Machine-learning estimates, not calculations

ZnGa$_2$O$_4$(100) (Fd$\bar{3}$m) with a KAuO$_2$(010) (Pmmm) overlayer by ML-estimated r²SCAN+rVV10 → work of separation per unit area 0.98 J m-2
BaMoO$_4$(001) (I4$_1$/a) with a ScAs(100) (Fm$\bar{3}$m) overlayer by ML-estimated r²SCAN+rVV10 (remark: this method failed a lab check: work of separation) → work of separation per unit area 1.19 J m-2
BaMg$_2$P$_2$(0001) (P$\bar{3}$m1) with a CaF$_2$(111) (Fm$\bar{3}$m) overlayer by ML-estimated r²SCAN+rVV10 → work of separation per unit area 0.5 J m-2
Ba$_3$As$_2$O$_8$(01$\bar{1}$2) (R$\bar{3}$m) with a Ca(100) (Fm$\bar{3}$m) overlayer by ML-estimated r²SCAN+rVV10 (remark: this method failed a lab check: work of separation) → work of separation per unit area 0.92 J m-2